# ML estimates for known or invented materials (not simulated directly)

amorphous (In₂O₃)₀.₃₃₁(SnO₂)₀.₄₃₂(Ga₂O₃)₀.₁₀₈(ZnO)₀.₁₂₉; ML-r2SCAN+rVV10 (remark: a learned potential made the glass); Young's modulus of elasticity 115 GPa
Ag4Ni3V3Sb2O16 (C2/m); ML-r2SCAN+U; K_0 111 GPa
3C-Ag(110) on rhombohedral RhF₃(01-12); ML-r2SCAN+rVV10 (remark: this method failed a lab check); interfacial work of separation 1.39 J/m2
TiNb2SnN (Cmmm); ML-r²SCAN; formation energy from the elements -0.75 eV atom⁻¹